Rough figures, taken from calculations and perturbed at random

| Crystal | Case | Theory | Activation energy for migration (in all three dimensions) [eV] |
|---|---|---|---|
| Si | Al_Si–V_Si complex with charge 0, diamond-cubic, unpaired electrons: 1 | approximate r2SCAN | 1.71 |